formula & symmetry & functional & formation energy from the elements [eV per atom] \\
\hline
HfTaMn4 & P-3m1 & ML-GGA-PBEsol & -0.23 \\
CdGa₃GeN₅ & I4̄2d, No. 122 & ML-r²SCAN & -0.39 \\